Surrogate-model predictions

SrP (10-10) with a Ni (110) overlayer was studied in ML-predicted r2SCAN+rVV10 (remark: this method failed a lab check: work of separation), where its work of separation equals 2.59 J/m². CaSe (100) with a Ta2B (211) overlayer was studied in ML-predicted r2SCAN+rVV10 (remark: this method failed a lab check: work of separation), where its work of separation equals 1.36 J/m². RbYS2 (11-20) with a V2AlC (0001) overlayer was studied in ML-predicted r2SCAN+rVV10 (remark: this method failed a lab check: work of separation), where its work of separation equals 1.65 J/m². Within ML-predicted r2SCAN+rVV10, V2C (110) with a ScAl3 (110) overlayer is found to have a work of separation of 4.31 J/m². SrSn2As2 (0001) with a Nb3Te4 (10-10) overlayer was studied in ML-predicted r2SCAN+rVV10, where its work of separation equals 0.72 J/m². Within ML-predicted r2SCAN+rVV10, Pm-3m LaZn(110) on P4/nmm TaMoN(001) is found to have a work of separation of 1.86 J/m². Within ML-predicted r2SCAN+rVV10, Pd3S (110) with an In (001) overlayer is found to have a work of separation of 2.61 J/m². TiW (100) [bcc (100)] with a Hf (0001) overlayer was studied in ML-predicted r2SCAN+rVV10, where its work of separation equals 3.98 J/m². Rb2PtCl6 (110) with a SiC2N4 (100) overlayer was studied in ML-predicted r2SCAN+rVV10, where its work of separation equals 0.35 J/m². ThTe (110) with a PtCoO2 (0001) overlayer was studied in ML-predicted r2SCAN+rVV10, where its work of separation equals 4.69 J/m². Within ML-predicted r2SCAN+rVV10, CdGeAs2 (101) with a Ni (110) overlayer (remark: this method failed a lab check: work of separation) is found to have a work of separation of 2.74 J/m². Within ML-predicted r2SCAN+rVV10, Ta3N5 (001) with a Hf3Ge2 (100) overlayer (remark: this method failed a lab check: work of separation) is found to have a work of separation of 3.16 J/m². Within ML-predicted r2SCAN+rVV10, SiGe (110) with a Co2FeAl (110) overlayer (remark: this method failed a lab check: work of separation) is found to have a work of separation of 3.19 J/m². I4/mmm TiAl3(001) on P-3m1 BaMg2P2(10-11) was studied in ML-predicted r2SCAN+rVV10 (remark: this method failed a lab check: work of separation), where its work of separation equals 1.12 J/m². Nb3S4 (10-10) with a ZrTe3 (10-1) overlayer was studied in ML-predicted r2SCAN+rVV10, where its work of separation equals 1.28 J/m². Ca2Ge (001) with a NbSe2 (0001) overlayer was studied in ML-predicted r2SCAN+rVV10 (remark: this method failed a lab check: work of separation), where its work of separation equals 1.34 J/m². P4/mmm FePt(001) on I4/mcm Ta2Ni(211) was studied in ML-predicted r2SCAN+rVV10, where its work of separation equals 6.09 J/m². Within ML-predicted r2SCAN+rVV10, ZrPtGe (001) with a Ni2In3 (0001) overlayer is found to have a work of separation of 2.53 J/m². Fm-3m Au(100) on Pm-3m K3OI(100) was studied in ML-predicted r2SCAN+rVV10 (remark: this method failed a lab check: work of separation), where its work of separation equals 1.12 J/m². Within ML-predicted r2SCAN+rVV10, Mo3Te4 (01-12) with a ZrTe2 (0001) overlayer is found to have a work of separation of 0.21 J/m². Ta2AlC (0001) with a tetragonal MoO2 (101) overlayer was studied in ML-predicted r2SCAN+rVV10, where its work of separation equals 3.92 J/m². Within ML-predicted r2SCAN+rVV10, TaO2 (110) with a Pt3Ge (101) overlayer is found to have a work of separation of 1.67 J/m². AlSb (111)B with a ZnTiO3 (0001) overlayer was studied in ML-predicted r2SCAN+rVV10, where its work of separation equals 1.7 J/m². Ti5Al2C3 (0001) with a SrGa4 (101) overlayer was studied in ML-predicted r2SCAN+rVV10, where its work of separation equals 3.28 J/m². Within ML-predicted r2SCAN+rVV10, BaSnO3 (110) with a RbI (110) overlayer is found to have a work of separation of 0.58 J/m². Pm-3m Sc3InN(110) on Pm-3m SmRh(111) was studied in ML-predicted r2SCAN+rVV10, where its work of separation equals 2.93 J/m². Within ML-predicted r2SCAN+rVV10, Ce(111) on Si-ended CoSi(111) (FeSi structure) (remark: this method has passed no lab check, and failed one on pairs that react) is found to have a work of separation of 3.61 J/m². NaN3 (11-20) with an YbHg (110) overlayer was studied in ML-predicted r2SCAN+rVV10 (remark: this method failed a lab check: work of separation), where its work of separation equals 0.82 J/m². Within ML-predicted r2SCAN+rVV10, Ti3AlN (110) with a SrMg (110) overlayer is found to have a work of separation of 2.19 J/m². ThN (100) with a Co2MnSn (100) overlayer was studied in ML-predicted r2SCAN+rVV10, where its work of separation equals 3.37 J/m². Within ML-predicted r2SCAN+rVV10, R-3 BaSnF6(01-12) on I4/mmm Ba4Sb2O(001) is found to have a work of separation of 0.47 J/m². Zn (0001) on anatase-type TiO2 (001) was studied in ML-predicted r2SCAN+rVV10 (remark: this method failed a lab check: a work of adhesion's change between two substrates), where its work of separation equals 0.59 J/m².